1. Ba2Ni in I41/amd, No. 141: ML-DFT-r2SCAN plasmonic quality factor −ε_1/ε_2 at 633 nm 0.18
2. MgLa2GeN in P4/mmm, No. 123: ML-DFT-r2SCAN density of electronic states at ε_F 0.401 per eV per atom
3. LaPtIn2Al in I-4m2, No. 119: ML-DFT-r2SCAN bulk modulus of elasticity 85 GPa
4. zirconium disulfide (ZrS2) in P-3m1, No. 164, Nb atom occupying a Zr lattice site (NbZr), in the growth environment that most promotes this defect: ML-r²SCAN+rVV10 with HSE06 band edges (remark: further charges may be stable) defect formation energy at the valence band maximum (q = +1) -0.29 eV